Machine-learning estimates, not calculations

We ran ML-estimated r²SCAN+rVV10 on the cubic AuZn(100)/rhombohedral InGaZnO4(11-20) interface (remark: this method failed a lab check: work of separation) and found that its ideal work of separation (W_sep) is 1.96 J/m2.
When the bct In(101)/tetragonal BaTiO3(100) interface is calculated with ML-estimated r²SCAN+rVV10 (remark: this method failed a lab check: work of separation), the ideal work of separation (W_sep) is 0.73 J/m2.
We ran ML-estimated r²SCAN+rVV10 on the D019 Ti3Al(0001)/cubic BAs(111)B interface (remark: this method failed a lab check: work of separation) and found that its ideal work of separation (W_sep) is 3.03 J/m2.
We ran ML-estimated r²SCAN+rVV10 on P212121 KAs(010) on P63/mmc Al5C3N(0001) and found that its ideal work of separation (W_sep) is 0.32 J/m2.
When the hexagonal close-packed Lu(10-10)/tetragonal Cu2HgGeS4(001) interface is calculated with ML-estimated r²SCAN+rVV10 (remark: this method failed a lab check: work of separation), the ideal work of separation (W_sep) is 3.64 J/m2.
We ran ML-estimated r²SCAN+rVV10 on Pnma Li3PO4(110) on Pbcm CaNb2O4(010) and found that its ideal work of separation (W_sep) is 1.51 J/m2.
When the Tl(0001)/CaTiO3(001) interface is calculated with ML-estimated r²SCAN+rVV10 (remark: this method failed a lab check: a work of adhesion's change between two substrates), the separation work is 0.45 J/m2.
When Pm-3n Nb3Sn(100) on P63/mcm Zr5Si3(10-10) is calculated with ML-estimated r²SCAN+rVV10, the ideal work of separation (W_sep) is 3.68 J/m2.